ML estimates for possibly hypothetical materials (not calculations)

Within ML-r2SCAN+rVV10, AgMgGaS₃ (No. 8) is found to have a V/N of 21.6 Å³/atom. CuRhTe (No. 164) was studied in ML-r2SCAN+D4, where its V/N equals 18.7 Å³/atom.